Estimates, from a fitted model

For each compound: ML-estimated average volume per atom [Å³/atom]; ML-estimated enthalpy of formation [eV/atom]; ML-estimated bulk modulus [GPa]; ML-estimated Debye temperature [kelvin]
BaLa₂MgPtO₆ = 14.44 -2.98 125 368
RbSrSiO₃F = 16.36 -3.24 64 376
BaSiP₂O₈ = 12.44 -2.98 79 520
Y₄NiN = 22.3 -0.78 78 288
NbW₂S₄ = 17.34 -0.87 102 319
CrAgF₄ (Pnma, orthorhombic) = 12.92 -2.38 62 292
Ni₂YWO₆ = 11.01 -2.29 169 460
Be₀.₉₄Ni₀.₀₆Al₂O₄ = 8.24 -3.37 238 1019
Pd₀.₈Au₀.₂ (Fm3̄m, cubic) = 15.18 -0.04 188 248
H₂PtCl₄ = 20.8 -0.61 10.7 151
VSe₄F₆ = 18.01 -1.67 16.6 188
LiBeFeF₆ = 11.50 -2.99 36.6 431
Gd₂W₃C₁₅O₁₅ = 16.79 -1.12 44.2 284
VI₁₀Ag₂Se₂O₁₂F₆ = 20.7 -0.89 20.4 154
Na₃Li₄Sc₃F₁₆ = 12.16 -3.65 48.6 456
G-phase MnAl₁₂ = 16.29 -0.10 84 502
HgH₂N₅ClF = 13.49 -0.01 18.0 192
Na₇Ta₃Te₆O₂₉ = 12.70 -1.91 85 399
Ba₃V₈Ga₂W₂ = 20.8 0.02 65 228
K₂Au₄S₃ = 25.4 -0.53 18.4 113
Cs₂SO₃ = 22.6 -1.94 22.8 181
YPd₂ = 18.25 -0.85 127 268
TlMn₃P₃H₄O₁₂F₂ = 11.55 -2.10 60 394
VCu₆GeS₈ = 18.44 -0.49 71 311